Machine-learning estimates for materials that may not exist.

* intermetallic BaNi4Al8 [I4/mmm, No. 139]: ML-DFT-r2SCAN least unscreened plasma energy over polarisations 3.4 eV
* intermetallic Ca3ScRe2Mo6 [Cmcm, No. 63]: ML-DFT-r2SCAN magnetisation 0.03 T
* HfGaGe3Mo2Ir4 [P-3m1]: ML-DFT-r2SCAN Young's modulus 231 GPa
* At1 I4 Rb5 [C2/m, No. 12]: ML-r2SCAN shifted to the HSE06 gap with spin–orbit coupling efficiency of an ideal solar cell 0.5 μm thick by direct absorption 0 %
* Ag8 Au11 Si1 Zn2 [C2/m, No. 12]: ML-DFT-r2SCAN resistivity times mean free path along worst axis 15 ×10⁻¹⁶ Ω m²
* intermetallic La6Ru2Ga [C2/m, No. 12], neutral La monovacancy, lanthanum chemical potential at its upper limit: ML-DFT-r2SCAN unrelaxed formation energy 2.2 eV
* Ag4 Al4 Cu3 Rh1 Sc4 [Amm2, No. 38]: ML-DFT-r2SCAN elastic constant (C12) 92 GPa
* C6H10O5 [C2, No. 5]: ML-r2SCAN+rVV10 density 1.6 g/cm³
* Cl1 Mo1 Se4 [P-1, No. 2]: ML-r2SCAN+rVV10 and r2SCAN electron polaron mass 0.9 m_e
* Na3PtIn3O8 (sodium platinum indium oxide) [C2/m, No. 12]: ML-r2SCAN shifted to the HSE06 gap refractive index at long wavelengths 1.9
* Ag1 Ca1 O4 P1 [I-4, No. 82]: ML-r2SCAN shifted to the HSE06 gap direct absorption at 589 nm 0 per μm
* K2Rb2GeBr6 [C2/c]: ML-r2SCAN shifted to the HSE06 gap with spin–orbit coupling onset of direct absorption at 10 per μm 4.0 eV